ML estimates for materials that may not exist

Compound; Space group; Case; Theory; Tunnelling percent of conductivity
Ba2NBr; R-3m; at a temperature of 300 K; ML-r2SCAN meta-GGA; 11.7
Ba3Mg2Cu2Sb4; P-3m1; at a temperature of 300 K; ML-r2SCAN meta-GGA; 3.4
CaGd2PdO6; R3; at a temperature of 300 K; ML-r2SCAN meta-GGA; 6.5
C12H12F3NO3S; P1; at a temperature of 300 K; ML-r2SCAN meta-GGA; 24.5